# Predictions of a model fitted to DFT (not first-principles results)

With ML-DFT (r2SCAN), we obtain for Co2Ni2Pt (C2/m) an energy of formation of -0.05 eV/atom.

With ML-DFT (r2SCAN), we obtain for Li6Ba2Sr (C2/m) an energy of formation of 0.00 eV/atom.

With ML-r2SCAN+U, we obtain for PtTaO4 (P2_1/c) an energy of formation of -2.06 eV/atom.

With ML-r2SCAN+U, we obtain for BaLaFe3O7 (Cmm2) an energy of formation of -2.45 eV/atom.